# Properties predicted by machine learning for known or invented materials (not first-principles results)

Calculations on orthorhombic AgFeNb4O12 (Cmmm, No. 65) with ML-r2SCAN+U and HSE06 yield a highest LO frequency of the IR-active modes of 875 cm-1.
Calculations on CaLa2IrO6 (P21/c) with ML-PBEsol+U yield a highest LO frequency of the IR-active modes of 632 cm-1.
Calculations on hexagonal CuInMo3O8 (P63mc, No. 186) with ML-r2SCAN meta-GGA yield a highest LO frequency of the IR-active modes of 781 cm-1.
Calculations on cubic Zn4La6O12S (I-43m, No. 217) with ML-r2SCAN meta-GGA yield a highest LO frequency of the IR-active modes of 618 cm-1.
With ML-r2SCAN+rVV10 and HSE06, we obtain for KRb2Sc3S6 (R-3m) a highest LO frequency of the IR-active modes of 374 cm-1.
With ML-r2SCAN meta-GGA, we obtain for monoclinic Cd2Nb2O7 (P21, No. 4) a highest LO frequency of the IR-active modes of 870 cm-1.
Calculations on trigonal Sr3Mg2Cu2P4 (P-3m1, No. 164) with ML-r2SCAN meta-GGA yield a highest LO frequency of the IR-active modes of 366 cm-1.
Calculations on Ra4Hf2Cl6O5 (P63mc) with ML-r2SCAN+rVV10 and r2SCAN yield a highest LO frequency of the IR-active modes of 694 cm-1.
Calculations on triclinic MgV3Si2O8 (P1, No. 1) with ML-r2SCAN+U and HSE06 yield a highest LO frequency of the IR-active modes of 1028 cm-1.
With ML-r2SCAN+rVV10 and r2SCAN, we obtain for cubic MgS2 (Pa-3, No. 205) a highest LO frequency of the IR-active modes of 443 cm-1.
With ML-r2SCAN and r2SCAN+rVV10, we obtain for tetragonal AgHg2AlSe4 (I-42m, No. 121) a highest LO frequency of the IR-active modes of 367 cm-1.
With ML-r2SCAN meta-GGA, we obtain for B2O3 (P3121) a highest LO frequency of the IR-active modes of 1599 cm-1.